{"formula": "MnWO4 (manganese tungsten oxide)", "sg": "Ama2", "xc": "ML-r2SCANh", "ε(0)": 27.5}
{"formula": "chalcopyrite MgP2Sn", "xc": "ML-r²SCAN", "ε(0)": 10.6}
{"formula": "Ba2CaSe3 (barium calcium selenide)", "sg": "P-3m1", "xc": "ML-r2SCAN and r2SCAN+rVV10", "ε(0)": 12.0}
{"formula": "Ba2F2Fe2OS2", "sg": "I4/mmm", "xc": "ML-r²SCAN", "ε(0)": 16.1}
{"formula": "Fr2PbF6", "sg": "P-3m1", "xc": "ML-r2SCAN0", "ε(0)": 6.7}
{"formula": "La3NpO8 (lanthanum neptunium oxide)", "sg": "P3_2", "xc": "ML-r²SCAN", "ε(0)": 21.5}
{"formula": "CaSr3O4 (calcium strontium oxide)", "sg": "Pm-3m", "xc": "ML-PBE0", "ε(0)": 27.8}
{"formula": "AgCs2La2S7V", "sg": "R-3", "xc": "ML-r2SCAN and r2SCAN+rVV10", "ε(0)": 20.7}